All results below come from a machine-learned surrogate that estimates what the named method would give; none is a calculation or measurement. Some random noise has been added.

The ML-r2SCAN separation energy per unit area (after relaxation, impurity kept on the side that minimizes the energy) for the Cd(0001)-on-lithium niobate-type LiTaO3(11-20) interface carrying 3.7 nitrogen atoms per square nanometre (remark: not checked against measurements) is 0.33 J/m2.
ML-r2SCAN+rVV10 puts the relaxed work of adhesion for Ir(001) on TiO2-terminated cubic perovskite-type BaTiO3(001) with carbon at an areal density of 9.5 nm^-2 between them (remark: this method failed a lab check: a work of adhesion's change between two substrates) at 2.15 J/m2.
Checked the ML-r2SCAN+rVV10 separation energy per unit area (after relaxation, impurity kept on the side that minimizes the energy) for the Sb(0001)/CuAl2-type Ta2Si(101) boundary decorated with 2.0 atoms of carbon per square nanometre (remark: this method has passed no lab check, and failed one on pairs that react) and got about 1.5 J/m2.
In ML-r2SCAN+rVV10, the work of adhesion (energy per area to part the interface into relaxed surfaces, leaving the impurity where the energy is lower) associated with an interface holding hydrogen at 0.73 monolayer coverage between Au(001) and zircon-type ZrSiO4(101) (remark: this method failed a lab check: a work of adhesion's change between two substrates) is 0.7 J/m2.
If ML-r2SCAN+rVV10 is used for an overlayer of Ir(111) on HfO2(111) (baddeleyite type) with an amount of zirconium equivalent to 3/4 ML at the buried interface (remark: this method failed a lab check: a work of adhesion's change between two substrates), the resulting impurity-modified work of separation is about 2.2 J/m2.
